Machine-learning estimates, not calculations

Calculations on the Mo_Ga-Li_i pair in beta-Ga2O3 [C2/m] with ML-estimated HSE06 yield a fixed-charge binding energy for Mo_Ga(0) + Li_i(+1) → Mo_Ga–Li_i(+1) of 0.08 eV.
With estimated HSE06, we obtain for the 1NN complex of O substituting for Hf with the Al-on-Hf substitution in zircon-type HfSiO4 a complex binding energy, Al_Hf(-1) + O_Hf(-1) → Al_Hf–O_Hf(-2) of 0.28 eV.
With ML-HSE06, we obtain for the nearest-neighbour pair of Cl substituting for O and B at a site normally held by Y in C-type Y2O3 a binding energy (positive if they attract) (B_Y(-1) + Cl_O(0) → B_Y–Cl_O(-1)) of 2.08 eV.
With ML-estimated HSE06, we obtain for substitutional As on the S site and the Mo_W substitutional defect side by side in bulk 2H-WS2 a stabilization energy of the pair in As_S(-1) + Mo_W(0) → As_S–Mo_W(-1) of -0.12 eV.
With ML-estimated HSE06, we obtain for As at a F site next to Ba at a Ca site in CaF2 [Fm-3m] a reaction energy gain for As_F(-2) + Ba_Ca(0) → As_F–Ba_Ca(-2) of 0.44 eV.
Calculations on interstitial F next to interstitial N in wurtzite GaN with ML-HSE06 yield a defect-pair binding energy for F_i(-1) + N_i(-1) → F_i–N_i(-2) of 0.16 eV.
With surrogate HSE06, we obtain for interstitial Na and a single C atom replacing N on neighbouring sites in cubic BN a pair binding energy (C_N(-1) + Na_i(+1) → C_N–Na_i(0)) of 1.1 eV.
Calculations on the Be_Ge-Li_i complex in diamond-cubic Ge [Fd-3m] with ML-estimated HSE06 yield a binding energy (positive if they attract) (between neutral defects) of 1.4 eV.
With estimated HSE06, we obtain for Na at an interstitial site with one H atom in an interstitial position as its nearest neighbour in silicon a binding energy (positive if they attract) (between neutral defects) of 1.5 eV.
With ML-predicted HSE06, we obtain for Y on the Sn site beside Ta in place of one Sn atom in rutile SnO2 a charge-neutral pair binding energy of 2.88 eV.
With ML-estimated HSE06, we obtain for a nearest-neighbor pair of a tungsten atom occupying a gallium site and substitutional aluminum on the gallium sublattice in zinc-blende GaAs [F-43m] a binding energy when E_F lies at mid-gap of 0.04 eV.
Calculations on one K atom in place of a host Si atom next to the B-on-C substitution in 4H-SiC with ML-predicted HSE06 yield a neutral-state association energy of 2.09 eV.
With ML-estimated HSE06, we obtain for a complex of Al on the Zn site and Sb replacing an In atom in InGaZnO4 [P2/m] (an ordered alloy) a binding energy at E_F = mid-gap of -0.6 eV.
Calculations on the Al_Zn-C_Zn pair in B4 ZnO with ML-estimated HSE06 yield a charge-neutral pair binding energy of 0.27 eV.
Calculations on K at a site normally held by Ti and the Cl-on-O substitution side by side in rutile TiO2 with ML-estimated HSE06 yield a charge-conserving binding energy for Cl_O(+1) + K_Ti(-1) → Cl_O–K_Ti(0) of 0.51 eV.
With estimated HSE06, we obtain for a nearest-neighbor pair of Ta replacing an In atom and N replacing an O atom in bixbyite In2O3 an energy released by the reaction N_O(+1) + Ta_In(+2) → N_O–Ta_In(+3) of -0.27 eV.
With ML-estimated HSE06, we obtain for a single F interstitial directly beside As substituting for O in α-SnO [P4/nmm] a binding energy (positive if they attract) (As_O(-1) + F_i(+1) → As_O–F_i(0)) of 0.76 eV.
Calculations on a nearest-neighbor pair of Mo on the Hf site and a Li atom occupying a Hf site in monoclinic HfO2 with ML-predicted HSE06 yield an energy released by the reaction Li_Hf(-3) + Mo_Hf(-1) → Li_Hf–Mo_Hf(-4) of -0.54 eV.
With ML-predicted HSE06, we obtain for the Cl_S-C_i pair in zinc-blende ZnS a stabilization energy of the pair in Cl_S(+1) + C_i(-2) → Cl_S–C_i(-1) of 1.59 eV.
With surrogate HSE06, we obtain for K at an interstitial site paired with interstitial Mn at nearest-neighbour distance in HfZrO4 [Pc] (an ordered alloy) a binding energy (positive if they attract) (K_i(+1) + Mn_i(+3) → K_i–Mn_i(+4)) of -0.28 eV.
With estimated HSE06, we obtain for a Li_i interstitial beside a Cd vacancy in sphalerite-type CdTe a binding energy (positive if they attract) (v_Cd(-2) + Li_i(+1) → v_Cd–Li_i(-1)) of 0.9 eV.
Calculations on the As-on-N substitution as a nearest neighbour of C on the N sublattice in wurtzite AlN with ML-estimated HSE06 yield a stabilization energy of the pair in As_N(+3) + C_N(+1) → As_N–C_N(+4) of 1.46 eV.
Calculations on Ba at a Zr site next to a Nb atom occupying a Zr site in monoclinic ZrO2 with ML-predicted HSE06 yield an energy released by the reaction Ba_Zr(+1) + Nb_Zr(+1) → Ba_Zr–Nb_Zr(+2) of 0.16 eV.
Calculations on the nearest-neighbour configuration of Na at an interstitial site and Y substituting for Ge in quartz-type GeO2 with surrogate HSE06 yield a fixed-charge binding energy (q = 0) of 1.09 eV.